# Estimates from a network trained on simulations for possibly hypothetical materials (not simulated directly)

When Y2Mo4O15 (No. 14) is calculated with ML-r²SCAN+U, the hole mass is 16.3 m_e. When C3H18ClLaNO13P3 (No. 9) is calculated with ML-r²SCAN+rVV10, the hole mass is 17.7 m_e. We ran ML-r²SCAN+rVV10 on K3PaGe6Te15Pb5 (No. 1) and found that its hole mass is 0.99 m_e. We ran ML-r²SCAN+rVV10 on RbPI3Cl9 (No. 4) and found that its hole mass is 5.7 m_e.